Estimated by a model fitted to DFT

- Zr(0001)/CaMg2Sb2(0001): ML-predicted r2SCAN+rVV10 (remark: this method failed a lab check: work of separation) work per unit area to separate the interface into two free surfaces 1.6 J/m2
- NbTe2(10-1)/cubic C(110): ML-predicted r2SCAN+rVV10 (remark: this method failed a lab check: work of separation) work per unit area to separate the interface into two free surfaces 1.7 J/m2
- HgPo(100)/BaPd(010): ML-predicted r2SCAN+rVV10 work per unit area to separate the interface into two free surfaces 2 J/m2
- Cmcm BaPd(010) on P63mc BeO(11-20): ML-predicted r2SCAN+rVV10 (remark: this method failed a lab check: work of separation) work per unit area to separate the interface into two free surfaces 0.6 J/m2
- WTe2(001)/Cs2GeF6(111): ML-predicted r2SCAN+rVV10 (remark: this method failed a lab check: work of separation) work per unit area to separate the interface into two free surfaces 0.2 J/m2
- Sc3InN(110)/Cu2CdGeTe4(103): ML-predicted r2SCAN+rVV10 (remark: this method failed a lab check: work of separation) work per unit area to separate the interface into two free surfaces 2.2 J/m2
- TaN(10-10) (P-6m2)/Ti3Al(10-10): ML-predicted r2SCAN+rVV10 work per unit area to separate the interface into two free surfaces 3.6 J/m2
- Pmn21 Cu2CdGeS4(110) on P63mc GaN(10-10): ML-predicted r2SCAN+rVV10 work per unit area to separate the interface into two free surfaces 0.7 J/m2
- film of Pd(001) on Sc2Si2O7(110): ML-predicted r2SCAN+rVV10 (remark: this method failed a lab check: a work of adhesion's change between two substrates) reversible work per unit area to separate the interface into two free surfaces 1 J/m2
- Ag(001) on Ga-ended Ti2GaC(0001) (211 MAX structure): ML-predicted r2SCAN+rVV10 (remark: this method has passed no lab check, and failed one on pairs that react) reversible work per unit area to separate the interface into two free surfaces 2.1 J/m2
- TiRu(110)/NaRhO2(10-14): ML-predicted r2SCAN+rVV10 (remark: this method failed a lab check: work of separation) work per unit area to separate the interface into two free surfaces 3.3 J/m2
- TmAu(100)/Bi2Ru2O7(100): ML-predicted r2SCAN+rVV10 work per unit area to separate the interface into two free surfaces 4.5 J/m2
- Pnma TiB(001) on P6/mmm YCu5(0001): ML-predicted r2SCAN+rVV10 work per unit area to separate the interface into two free surfaces 3.7 J/m2
- CuAl(10-1)/ScNi2(111): ML-predicted r2SCAN+rVV10 work per unit area to separate the interface into two free surfaces 3.7 J/m2
- BaZrN2(001)/TmOI(001): ML-predicted r2SCAN+rVV10 work per unit area to separate the interface into two free surfaces 0.4 J/m2
- CoAl(100)/Sr2Ta2O7(010): ML-predicted r2SCAN+rVV10 (remark: this method failed a lab check: work of separation) work per unit area to separate the interface into two free surfaces 1.6 J/m2
- PtTe2(0001)/BaSe3(101): ML-predicted r2SCAN+rVV10 (remark: this method failed a lab check: work of separation) work per unit area to separate the interface into two free surfaces 0.4 J/m2
- Hf3Ge2(100)/LiPb(10-11): ML-predicted r2SCAN+rVV10 work per unit area to separate the interface into two free surfaces 2.1 J/m2
- Tb(10-10)/Mo(110): ML-predicted r2SCAN+rVV10 work per unit area to separate the interface into two free surfaces 3.4 J/m2
- P6/mmm TaB2(10-12) on P-62m Pt2Ge(10-10): ML-predicted r2SCAN+rVV10 work per unit area to separate the interface into two free surfaces 3.9 J/m2
- film of CuAu(101) on PbO(001): ML-predicted r2SCAN+rVV10 (remark: this method failed a lab check: a work of adhesion's change between two substrates) reversible work per unit area to separate the interface into two free surfaces 0.8 J/m2
- K2SnCl6(100)/AlF3(01-12): ML-predicted r2SCAN+rVV10 work per unit area to separate the interface into two free surfaces 0.4 J/m2
- film of Pt3Sn(111) on OsO2(101): ML-predicted r2SCAN+rVV10 (remark: this method has passed no lab check, and failed one on pairs that react) reversible work per unit area to separate the interface into two free surfaces 1.9 J/m2
- Pm-3m ScRh3(110) on Pnma Cr3C2(001): ML-predicted r2SCAN+rVV10 work per unit area to separate the interface into two free surfaces 5 J/m2